- Sr8Ni2P (I4/mcm): ML-r²SCAN density 3.30 g/cm³
- Ca4 Cd1 O5 (I4/m, #87): ML-r²SCAN density 4.33 g/cm³
- Ag1 Au1 In2 Se4 (I$\bar{4}$2m, #121): ML-r2SCAN+rVV10 density 6.43 g/cm³
- P3 V1 Zr2 (P4/mmm, #123): ML-r²SCAN density 5.39 g/cm³